| Crystal | Method | Remark | E_c − E_F at the interface [eV] |
|---|---|---|---|
| Au (100) contact to SnS2 monolayer | ML-r2SCAN+rVV10 with HSE06 band edges | this method failed a lab check | 0.2 |
| NbS2 contact to MoSe2 monolayer | ML-r2SCAN+rVV10 with HSE06 band edges | this method failed a lab check | 1.8 |
| Rh (110) contact to BiOBr monolayer | ML-r2SCAN+rVV10 with HSE06 band edges | this method failed a lab check | -0.4 |
| RhTe2 contact to HfS2 monolayer | ML-r2SCAN+rVV10 with HSE06 band edges | this method failed a lab check | 0.3 |
| V (110) contact to GaS monolayer | ML-r2SCAN+rVV10 with HSE06 band edges | this method failed a lab check | 1.5 |
| Ni (111) contact to WSi2N4 monolayer | ML-r2SCAN+rVV10 with HSE06 band edges | this method failed a lab check | 0.8 |
| Rh (100) contact to ZrS2 monolayer | ML-r2SCAN+rVV10 with HSE06 band edges | this method failed a lab check | 0.7 |
| Zn (0001) contact to InSe monolayer | ML-r2SCAN+rVV10 with HSE06 band edges | this method failed a lab check | 0.2 |
| NbSe2 contact to WSSe monolayer (S side down) | ML-r2SCAN+rVV10 with HSE06 band edges | this method failed a lab check | 1.5 |
| Ti2CCl2 contact to WSi2N4 monolayer | ML-r2SCAN+rVV10 with HSE06 band edges | this method failed a lab check | 2.0 |
| monolayer PdS2 on Ag(110) | ML-r2SCAN+rVV10 with HSE06 band edges | this method failed a lab check | 0.4 |
| NbS2 contact to SnO monolayer | ML-r2SCAN+rVV10 with HSE06 band edges | this method failed a lab check | 3.2 |